sodium strontium iron oxide (NaSrFeO3) (#12), at 300 K
functional: ML-r²SCAN
isotopically pure lattice thermal conductivity: 3.22 W/(m K)

ScTaO4 (I-4m2), temperature: 300
functional: ML-r²SCAN
mean lattice thermal conductivity with one isotope of each element at 300 K by the Boltzmann equation in r2SCAN: 13.1 W/(m K)